Estimated by a model fitted to DFT

{"formula": "orthorhombic MoP2 (021)/tetragonal BaTe3 (100) interface", "xc": "ML-r2SCAN+rVV10", "remark": "this method failed a lab check: work of separation", "work of separation [J/m²]": 1.24}
{"formula": "CuAu(101) on Sr-ended SrSnO3(010) (orthorhombic perovskite structure)", "xc": "ML-r2SCAN+rVV10", "remark": "this method failed a lab check: a work of adhesion's change between two substrates", "work of separation [J/m²]": 0.84}
{"formula": "bcc W (111)/hexagonal Pt2Si3 (0001) interface", "xc": "ML-r2SCAN+rVV10", "work of separation [J/m²]": 4.32}
{"formula": "cubic TiN (100)/bcc Li (100) interface", "xc": "ML-r2SCAN+rVV10", "work of separation [J/m²]": 1.46}